Rough figures, taken from calculations and perturbed at random

{"formula": "monoclinic HfO2", "case": "hydrogen–vacancy complex (H_i–v_O)", "xc": "approximate HSE06", "remark": "the atom fills the vacancy", "Eb (energy cost of separating the pair) for Fermi energy at mid-gap [eV]": 1.03}